Machine-learning estimates for real and hypothetical materials.

Within ML-r²SCAN, Sc6MoO12 in R-3 is found to have a Debye temperature of the mean phonon frequency of 719 K.

Within ML-r²SCAN, NaSr3TaO6 in R-3c is found to have a Debye temperature of the mean phonon frequency of 546 K.

AlGaBi6Se6S6 in P6_3/m was studied in ML-r2SCAN+rVV10, where its Debye temperature of the mean phonon frequency equals 280 K.

Within ML-r²SCAN, ScCoGe in F-43m is found to have a Debye temperature of the mean phonon frequency of 370 K.

Zn2CaSO6 in C2/c was studied in ML-r2SCAN+U, where its Debye temperature of the mean phonon frequency equals 804 K.

Within ML-r²SCAN, SrCaZr2O6 in R3m is found to have a Debye temperature of the mean phonon frequency of 594 K.

Within ML-r2SCAN+rVV10, CrAs2S6 in R3 is found to have a Debye temperature of the mean phonon frequency of 423 K.

Within ML-r²SCAN, BaAl2Ge2O8 feldspar is found to have a Debye temperature of the mean phonon frequency of 805 K.

Within ML-r2SCAN+U, K2Mn3P2O8(CO3) in P6_3/m is found to have a Debye temperature of the mean phonon frequency of 860 K.

Within ML-r2SCAN+rVV10, Hg4Te2SeS in I-42m is found to have a Debye temperature of the mean phonon frequency of 194 K.

Ba2SrB6H16Br8 in P-1 was studied in ML-r²SCAN, where its Debye temperature of the mean phonon frequency equals 1515 K.

Within ML-r²SCAN, K2LiTi2Mo4S12 in P1 is found to have a Debye temperature of the mean phonon frequency of 458 K.

Fe9Co3Ir2Rh6 in I4/mmm was studied in ML-r²SCAN, where its Debye temperature of the mean phonon frequency equals 359 K.

Within ML-r²SCAN, MgBe2Si2O7 in Pmn2_1 is found to have a Debye temperature of the mean phonon frequency of 1071 K.

Within ML-r2SCAN+U, Fe2WO6 in Aea2 is found to have a Debye temperature of the mean phonon frequency of 714 K.

Within ML-r²SCAN, Al2GaCuTe4Au3 in P1 is found to have a Debye temperature of the mean phonon frequency of 254 K.